1. BeGa2SiN4 (space group I-4), (100) surface, from the bulk band edges: ML-HSE06 ionization potential 7.17 eV
2. amorphous Bi47Te28Se25: ML-r²SCAN (remark: a learned potential made the glass) static dielectric constant 35.7